Surrogate-model predictions

Q: What does ML-estimated r²SCAN+rVV10 give for Pd(001) on a W-terminated tungsten carbide-structured WC(0001) substrate (remark: this method has passed no lab check, and failed one on pairs that react)?
A: The work of separation is 5.46 J/m2.

Q: What does ML-estimated r²SCAN+rVV10 give for P3121 BaZnO2(10-10) on R-3m CuInO2(01-12)?
A: The work of separation is 1.6 J/m2.

Q: What does ML-estimated r²SCAN+rVV10 give for AlB2-type YbSi2(11-20) deposited on cubic PdCu3(100)?
A: The work of separation is 2.9 J/m2.

Q: What does ML-estimated r²SCAN+rVV10 give for TaN(10-10) [P-62m] deposited on orthorhombic ScGe(010)?
A: The work of separation is 3.24 J/m2.

Task: estimate the ML-estimated r²SCAN+rVV10 result for P-3m1 Ta2C(0001) on Pm-3m TbMg(111).
Answer: work of separation 2.86 J/m2

Task: estimate the ML-estimated r²SCAN+rVV10 result for Nb(110) on a TaN-terminated ε-Fe2N-structured Ta2N(11−21) substrate (remark: this method has passed no lab check, and failed one on pairs that react).
Answer: work of separation 4.24 J/m2

Q: What does ML-estimated r²SCAN+rVV10 give for La(001) on Mo-ended MoB2(0001) (rhombohedral MoB2 structure) (remark: this method has passed no lab check, and failed one on pairs that react)?
A: The work of separation is 2.76 J/m2.

Task: estimate the ML-estimated r²SCAN+rVV10 result for cubic Li2Te(111) deposited on cubic C(111).
Answer: work of separation 0.96 J/m2

Task: estimate the ML-estimated r²SCAN+rVV10 result for I4/m Ga2Te5(100) on C2/c LaNbO4(22-1).
Answer: work of separation 0.53 J/m2

Q: What does ML-estimated r²SCAN+rVV10 give for I4/mmm Ca4Sb2O(001) on P4/ncc Sr3SiO5(101)?
A: The work of separation is 1 J/m2.

Q: What does ML-estimated r²SCAN+rVV10 give for cubic AlAs(111)B deposited on trigonal Ge2As2Te5(0001)?
A: The work of separation is 0.65 J/m2.

Q: What does ML-estimated r²SCAN+rVV10 give for tetragonal YB4(110) deposited on hexagonal Pt2Si3(0001)?
A: The work of separation is 3.3 J/m2.

Q: What does ML-estimated r²SCAN+rVV10 give for C15 PrMg2(110) deposited on cubic InAs(110) (remark: this method failed a lab check: work of separation)?
A: The work of separation is 1.97 J/m2.

Task: estimate the ML-estimated r²SCAN+rVV10 result for P63/mmc Ru(10-10) on I-42d MgGeAs2(001) (remark: this method failed a lab check: work of separation).
Answer: work of separation 3.09 J/m2

Q: What does ML-estimated r²SCAN+rVV10 give for half-Heusler ThNiSn(110) deposited on orthorhombic Ca3GeO(121)?
A: The work of separation is 1.71 J/m2.

Q: What does ML-estimated r²SCAN+rVV10 give for tetragonal MnO2(100) deposited on δ-ZnCl2(010)?
A: The work of separation is 0.69 J/m2.

Task: estimate the ML-estimated r²SCAN+rVV10 result for monoclinic BiVO4(010) deposited on cubic Cs2SnCl6(111).
Answer: work of separation 0.26 J/m2

Q: What does ML-estimated r²SCAN+rVV10 give for P6/mmm MgB2(10-11) on Pm-3m NdCd(111)?
A: The work of separation is 2.16 J/m2.

Q: What does ML-estimated r²SCAN+rVV10 give for orthorhombic PdGe(011) deposited on orthorhombic Pd3S(001)?
A: The work of separation is 2.7 J/m2.

Task: estimate the ML-estimated r²SCAN+rVV10 result for Fd-3m ZnAl2O4(111) on Pmc21 ScAlN2(100) [wurtzite (11-20)].
Answer: work of separation 3.15 J/m2

Task: estimate the ML-estimated r²SCAN+rVV10 result for hexagonal MoN(11-20) deposited on tetragonal YSi2(103).
Answer: work of separation 2.53 J/m2

Q: What does ML-estimated r²SCAN+rVV10 give for TiSi2-type RuAl2(101) deposited on aragonite-type LaBO3(100)?
A: The work of separation is 1.71 J/m2.

Task: estimate the ML-estimated r²SCAN+rVV10 result for cubic Nb3Sn(100) deposited on orthorhombic SrBi2Ta2O9(100) (remark: this method failed a lab check: work of separation).
Answer: work of separation 3.25 J/m2

Task: estimate the ML-estimated r²SCAN+rVV10 result for fcc Ag(100) deposited on hexagonal Pt2B(10-10).
Answer: work of separation 2.44 J/m2